Machine-learning estimates, not calculations

Substitutional Sc on the Si site adjacent to the K-on-Si substitution in 4H-SiC (P63mc) was studied in surrogate HSE06, where its binding energy (positive if they attract) (K_Si(-1) + Sc_Si(-1) → K_Si–Sc_Si(-2)) equals 0.05 eV.
The first-neighbour pair formed by substitutional Cu on the Ga site and the K_i defect in CuAu-I ordered InGaAs2 (P-4m2) (an ordered alloy) was studied in ML-HSE06, where its binding energy (Fermi level at the valence band's top) equals 0.46 eV.
A single Y vacancy paired with one Cu atom in place of a host Y atom at nearest-neighbour distance in bixbyite Y2O3 was studied in ML-estimated HSE06, where its pair binding energy (Cu_Y(0) + v_Y(0) → Cu_Y–v_Y(0)) equals 1.58 eV.
Within ML-estimated HSE06, Ba substituting for Ga with F at an interstitial site as its nearest neighbour in zinc-blende GaAs is found to have a charge-conserving binding energy for Ba_Ga(0) + F_i(+1) → Ba_Ga–F_i(+1) of 0.82 eV.